Ce(111)/Ca-terminated CaSnO$_3$(010) / ML-r²SCAN+rVV10 (remark: this method failed a lab check) / work of separation: 1.53 J/m²
Ni(001) on AlF3(01−12) (rhombohedral trifluoride structure) / ML-r²SCAN+rVV10 (remark: this method failed a lab check) / work of separation: 0.55 J/m²
Rh(001)/Sn-terminated Ti$_2$SnC(0001) / ML-r²SCAN+rVV10 (remark: this method failed a lab check) / work of separation: 4.26 J/m²
Rh(111) on TaSi2(11−21) (C40 structure) / ML-r²SCAN+rVV10 (remark: this method failed a lab check) / work of separation: 5.09 J/m²